Rough figures, taken from calculations and perturbed at random

Within approximate HSE06, Sb at a Ge site next to a missing O atom in rutile GeO2 is found to have an equilibrium binding energy at the valence band's top of -1.48 eV.
C on O's site next to S on O's site in β-Ga2O3 was studied in approximate HSE06 (remark: the host may rearrange around C_O(+2)), where its binding energy (positive if they attract) (C_O(+2) + S_O(0) → C_O–S_O(+2)) equals 0.39 eV.
Within approximate HSE06, a single Be atom replacing Ga with C at a site normally held by As as its nearest neighbour in In0.5Ga0.5As, with In and Ga in alternate (001) planes (the real alloy is mostly random) is found to have a binding energy (positive if they attract) (between neutral defects) of -1.2 eV.
Within approximate HSE06, one F atom in place of a host O atom directly beside Sr substituting for Zr in monoclinic ZrO2 (P21/c) is found to have a stabilization energy of the pair in F_O(+1) + Sr_Zr(-2) → F_O–Sr_Zr(-1) of 0.81 eV.
Carbon at an oxygen site next to nitrogen in place of one oxygen atom in polar orthorhombic HfO2 was studied in approximate HSE06, where its fixed-charge binding energy for C_O(+2) + N_O(-1) → C_O–N_O(+1) equals 3.07 eV.
Within approximate HSE06, Ge on Al's site next to a vacancy of Al in α-Al2O3 (remark: Ge_Al–v_Al(+2) can rearrange into a lower defect; the host may rearrange around Ge_Al–v_Al(+2); Ge_Al–v_Al can rearrange into a lower defect; v_Al(+3) can rearrange into a lower defect; the host may rearrange around v_Al(+3); v_Al can rearrange into a lower defect) is found to have a binding energy (positive if they attract) (Fermi level at the valence band's top) of -0.89 eV.
The 1NN complex of a single Be atom replacing C with P on the C sublattice in cubic diamond (C) was studied in approximate HSE06, where its binding energy (positive if they attract) (between neutral defects) equals 5.81 eV.
The Al_Sn substitutional defect directly beside a vacant O site in rutile SnO2 was studied in approximate HSE06, where its energy released by the reaction Al_Sn(-1) + v_O(+2) → Al_Sn–v_O(+1) equals 1.75 eV.
Within approximate HSE06, a complex of sodium in place of one tin atom and a sodium atom occupying a tin site in α-SnO (P4/nmm) is found to have a binding energy of the complex formed via Na_Sn(-1) + Na_Sn(-1) → Na_Sn–Na_Sn(-2) of -0.45 eV.
Within approximate HSE06, F substituting for O directly beside one Sr atom in place of a host Hf atom in HfZrO4 (Pc) (an ordered alloy) is found to have a charge-neutral pair binding energy of 4.1 eV.
A nearest-neighbor pair of a missing N atom and Si in place of one B atom in bulk hexagonal BN was studied in approximate HSE06, where its defect-pair binding energy for Si_B(+1) + v_N(0) → Si_B–v_N(+1) equals 2.66 eV.
The Ti_Mg-V_Mg pair in rock-salt MgO was studied in approximate HSE06, where its binding energy (positive if they attract) (Fermi level at the conduction band's bottom) equals 0.32 eV.
A nearest-neighbor pair of a vacant O site and F at an O site in bromellite (BeO) was studied in approximate HSE06, where its binding energy of the +1 complex equals -0.07 eV.
The first-neighbour pair formed by one Mg atom in place of a host Si atom and a single Ga atom replacing Si in 4H-SiC was studied in approximate HSE06, where its neutral-state association energy equals 0.68 eV.
Within approximate HSE06, the Ti_In-V_In pair in c-In2O3 (remark: the host may rearrange around Ti_In–v_In(+2); the host may rearrange around v_In(+1)) is found to have a defect-pair binding energy for Ti_In(+1) + v_In(+1) → Ti_In–v_In(+2) of 0.25 eV.
Within approximate HSE06, one Cl atom in an interstitial position as a nearest neighbour of the Sb-on-Si substitution in silicon is found to have an association energy for Sb_Si(+1) + Cl_i(0) + e⁻ → Sb_Si–Cl_i(0) of 0.36 eV.